Formula	Theory	Remark	n-type Schottky barrier [eV]
C49-TiSi2 on top of α-Ga2O3(0001)	ML-r2SCAN with HSE06 band edges	this method failed a lab check	0.23
TaC on ZnTe(001)	ML-r2SCAN with HSE06 band edges	this method failed a lab check	1.11
ScGa on SiGe(110)	ML-r2SCAN with HSE06 band edges	this method failed a lab check	0.51
ScPt on top of AlAs(001)	ML-r2SCAN with HSE06 band edges	this method failed a lab check	0.63